* LaCuO2(01-12) covered by thorium dioxide (111): ML-r2SCAN+rVV10 with HSE06 band edges VBO (ThO2 relative to LaCuO2) -1.30 eV
* bismuth telluride (0001) covered by thulium oxysulfide (0001): ML-r2SCAN+rVV10 with HSE06 band edges (remark: 4f levels left out) VBO (Tm2O2S relative to Bi2Te3) -0.49 eV
* F-43m AlSb(110) on R-3m Sb2Te2Se(0001): ML-r2SCAN+rVV10 with HSE06 band edges VBO (AlSb relative to Sb2Te2Se) 0.03 eV
* Sr3Sn2O7(100) covered by AlGaN2(010) [wurtzite (10-10)]: ML-r2SCAN+rVV10 with HSE06 band edges VBO (AlGaN2 relative to Sr3Sn2O7) 1.60 eV
* Fd-3m MgAl2O4(110) on P4mm BaTiO3(100): ML-r2SCAN+rVV10 with HSE06 band edges VBO (MgAl2O4 relative to BaTiO3) -0.78 eV
* lead chlorofluoride (001) covered by tantalum oxynitride (11-1): ML-r2SCAN+rVV10 with HSE06 band edges VBO (TaON relative to PbClF) 0.77 eV
* barium antimonate (10-11) covered by potassium bromide (100): ML-r2SCAN+rVV10 with HSE06 band edges VBO (KBr relative to BaSb2O6) 0.92 eV
* AgLaOS(001) covered by germanium monosulfide (100): ML-r2SCAN+rVV10 with HSE06 band edges VBO (GeS relative to AgLaOS) -0.44 eV